Surrogate-model predictions

The In–Mn complex (In_{Zr}–Mn_{i}) in m-ZrO2 was studied in ML-predicted hybrid DFT (HSE06) (remark: shallow levels aren't counted), where its (+3/+2) defect level above the top of the valence band equals 1.52 eV.

Within surrogate hybrid DFT (HSE06), Be on Al's site next to C on O's site in α-Al2O3 (R-3c) (remark: shallow levels aren't counted) is found to have a (+5/+3) defect level above the top of the valence band of 1.4 eV.

Within ML-estimated hybrid DFT (HSE06), the Pt–O complex (Pt_{Si}–O_{i}) in 4H-SiC (remark: shallow levels aren't counted) is found to have a (-1/-2) defect level above the top of the valence band of 2.5 eV.

Within ML-predicted hybrid DFT (HSE06), the Fe–N complex (Fe_{Hf}–N_{i}) in monoclinic HfO2 (P21/c) is found to have a binding energy (Fermi level at the conduction band minimum, positive = bound) of -1.03 eV.

Within ML-hybrid DFT (HSE06), the K–vacancy pair moving on the Ga sublattice in β-Ga2O3 (5- charge state) is found to have a migration barrier of 2.16 eV.

Within surrogate DFT (r2SCAN), interstitial Ru (Ru_{i}) diffusion in cuprite Cu2O (4+ charge state) is found to have a migration barrier of 1.32 eV.

Within ML-predicted hybrid DFT (HSE06), the As–Sn complex (As_{Ga}–Sn_{Ga}) in wurtzite GaN is found to have a binding energy (As_{Ga} (q = +2) + Sn_{Ga} (q = +1) -> (As_{Ga}-Sn_{Ga}) (q = +3), positive = bound) of -0.9 eV.

The Ga–K complex (Ga_{Si}–K_{Si}) in diamond cubic Si (Fd-3m) was studied in ML-hybrid DFT (HSE06) (remark: shallow levels aren't counted), where its (+1/0) defect level above the top of the valence band equals 0.44 eV.

Zr migration by the interstitial mechanism in ZnS (F-43m) (zinc-blende, charge 0) was studied in surrogate hybrid DFT (HSE06), where its migration barrier equals 1.2 eV.

The Te–Cr complex (Te_{O}–Cr_{i}) in monoclinic ordered Hf0.5Zr0.5O2 (Pc) (alloy with ordered site occupancy) was studied in ML-hybrid DFT (HSE06) (remark: shallow levels aren't counted), where its (-1/-2) defect level below the bottom of the conduction band equals 0.43 eV.

Within ML-hybrid DFT (HSE06), the Ge–Mg complex (Ge_{Si}–Mg_{Hf}) in zircon-type HfSiO4 (remark: shallow levels aren't counted) is found to have a (+1/0) defect level above the top of the valence band of 0.45 eV.

The Sc–O complex (Sc_{Si}–O_{i}) in quartz (SiO2) (P3221) was studied in ML-estimated hybrid DFT (HSE06) (remark: shallow levels aren't counted), where its (+2/+1) defect level above the top of the valence band equals 0.44 eV.